Note: every value here is a machine-learned estimate of the named method's result; none was calculated or measured. Some random noise has been added.

The ML-predicted DFT (r2SCAN) prediction for the segregation energy of an interstitial Al atom at the plane of contact between Pd$_{2}$As and silicon (100) (remark: an idealized interface) is about -2.2 eV.
The predicted interfacial dopant segregation energy for an extra C atom between lattice sites at the junction of strontium (fcc) and silicon (110) (remark: an idealized interface), using ML-predicted DFT (r2SCAN), is -3.3 eV.
For Mg at a site normally held by Si in the interfacial region of a-Si$_{0.6}$Ca$_{0.4}$O$_{1.16}$N$_{0.29}$/SiGe (100) (remark: an idealized interface; a learned potential made the glass), the ML-predicted DFT (r2SCAN) interfacial dopant segregation energy is about -1.41 eV.
Here the segregation energy for Au at an interstitial site at the interface of silicon (100) with an overlayer of dititanium nitride (relaxed from COD 1100031) (remark: an idealized interface) is given by ML-predicted DFT (r2SCAN) as -2.67 eV.
For the interfacial dopant segregation energy for one B atom in an interstitial position at the strontium/SiGe (100) interface (remark: an idealized interface), the ML-predicted DFT (r2SCAN) value is about -3.41 eV.
Modelling lanthanum monogermanide on germanium (110) with an extra Ni atom between lattice sites at the interface (remark: an idealized interface) with ML-predicted DFT (r2SCAN), one finds that the best-site segregation energy (interface minus semiconductor interior) is about -1.8 eV.
We consider interstitial Hf at the interface that silicon (100) forms with TiPdGe (relaxed from COD 8102974) (remark: an idealized interface), for which the ML-predicted DFT (r2SCAN) segregation energy per dopant atom is -2.09 eV.
The best-site segregation energy (interface minus semiconductor interior) for Y$_{2}$In on silicon (111) with Be occupying one Si site at the interface (remark: an idealized interface), according to ML-predicted DFT (r2SCAN), is about -2.08 eV.
The short answer is that the ML-predicted DFT (r2SCAN) interfacial segregation energy for interstitial Zn in the interfacial region of Ni$_{2}$In$_{3}$/silicon (100) (remark: an idealized interface) is -2.0 eV.
In the ML-predicted DFT (r2SCAN) description of a-Al$_{2}$Hf$_{2}$O$_{7}$ on silicon (100) with the Li_i defect at the interface (remark: an idealized interface; a learned potential made the glass), the segregation energy (dopant energy at the best interface site minus that inside the semiconductor) is -1.8 eV.
With exchange and correlation described by ML-predicted DFT (r2SCAN), the segregation energy (minimum dopant energy over interface sites minus its energy within the semiconductor) for the Ge-on-Si substitution placed at the a-B$_{0.9}$Hf$_{0.1}$O$_{1.55}$-on-silicon (100) interface (remark: an idealized interface; a learned potential made the glass) is about 0.07 eV.
ML-predicted DFT (r2SCAN) predicts the segregation energy per atom (most stable interface position minus a position inside the semiconductor) for substitutional As on the Si site sitting between the ScCu film and the silicon (100) surface (remark: an idealized interface) to be -0.37 eV.
The ML-predicted DFT (r2SCAN) functional places the interfacial segregation energy for an interstitial S atom sitting between the Hf$_{3}$Si$_{2}$ (U3Si2 type) film and the silicon (100) surface (remark: an idealized interface) at about -1.5 eV.
